A fitted model's guesses for known or invented materials (not calculations):

[ML-r2SCAN+rVV10] CdF₂·H₂O (P2₁, monoclinic), (0 0 1)-oriented surface: ionization potential = 7.98 eV
[ML-DFT-r2SCAN] LaTiSbS₆ (P6₃22, hexagonal), (101̄0)-oriented surface: ionization potential = 6.20 eV
[ML-DFT-r2SCAN] Mg₂ZrPt (F4̄3m, cubic), (1 0 0)-oriented surface: ionization potential = 3.32 eV
[ML-DFT-r2SCAN] Ca₄CoN₄ (I4/m, tetragonal), (3 1 0)-oriented surface: ionization potential = 3.17 eV
[ML-r2SCAN+rVV10] C13H17NO2S (P-1), (001) surface: ionization potential = 5.16 eV
[ML-DFT-r2SCAN] MgZrWO₆ (P4₂nm, tetragonal), (1 1 0)-oriented surface: ionization potential = 7.61 eV
[ML-DFT-r2SCAN] ZnGaAl₂SiN₅ (P2₁, monoclinic), (1 0 2̄)-oriented surface: ionization potential = 5.59 eV
[ML-DFT-r2SCAN] K₁₂BaY₁₃BiS₂₅ (P1, triclinic), (0 1 0)-oriented surface: ionization potential = 3.39 eV